Estimated by a model fitted to DFT

[ML-estimated DFT-HSE06] wurtzite GaN, complex formed by a Li-on-Ga substitution and a Ni interstitial (Li(Ga)–Ni(i)) (remark: shallow levels aren't counted): E_CBM - E(0/-) = 1.34 eV
[estimated DFT-HSE06] theta-Al2O3 (space group C2/m, #12), complex formed by a Se-on-O substitution and an Al vacancy (Se(O)–V(Al)) (remark: shallow levels aren't counted): E_CBM - E(0/-) = 4.26 eV
[ML-DFT-HSE06] monoclinic ZrO2, complex formed by an Ag-on-Zr substitution and a Zr vacancy (Ag(Zr)–V(Zr)) (remark: shallow levels aren't counted): E_CBM - E(3-/4-) = 2.74 eV
[ML-predicted DFT-HSE06] h-BN, complex formed by a Na-on-B substitution and a F interstitial (Na(B)–F(i)) (remark: shallow levels aren't counted): E_CBM - E(2-/3-) = 1.82 eV
[surrogate DFT-HSE06] monoclinic Ga2O3, complex formed by a Be-on-Ga substitution and an O interstitial (Be(Ga)–O(i)) (remark: shallow levels aren't counted): E_CBM - E(+/0) = 3.16 eV